Neural-network predictions for materials that may not exist (not first-principles results)

Within ML-r2SCAN+rVV10, the Zn_Be–Be_Zn double antisite in trigonal BeZnS2 (P3m1, trigonal) (charge: 0) is found to have a total energy change on exchanging the positions of two nearby atoms of -0.15 eV.
Within ML-r2SCAN meta-GGA, orthorhombic Zr5B6 (Cmmm, orthorhombic) is found to have an average linear thermal expansion coefficient at 300 K of 5.8 ×10⁻⁶ K⁻¹.
Within ML-r2SCAN+rVV10, orthorhombic iron diselenide (010)/rhombohedral iridium trifluoride (01-12) (remark: this method failed a lab check) is found to have a W_sep of 1.59 J m-2.
The (110) face of orthorhombic GaPtScSi (Cmc2_1, orthorhombic) was studied in ML-GGA-PBEsol, where its surface energy per unit area equals 1.44 J m-2.
O vacancy in Sc2PdO4 (P21) was studied in ML-HSE06 hybrid DFT (remark: further charges may be stable), where its (0/−) acceptor level above the valence band equals 2.03 eV.
CaFeAtO6 (P312) was studied in ML-r2SCAN+U, where its effective mass (holes) equals 9.7 m_0.
Within ML-r2SCAN+rVV10, amorphous HfO2–ZrO2–Al2O3 (81.1 mol% HfO2, 13.7 mol% ZrO2, 5.3 mol% Al2O3) (remark: a learned potential made the glass) is found to have a Young's modulus E of 151 GPa.
Within ML-r2SCAN meta-GGA, a neutral Pd vacancy in Gd2Pd2Cd (P4/mbm) (Pd-rich) is found to have an energy of formation of 1.78 eV.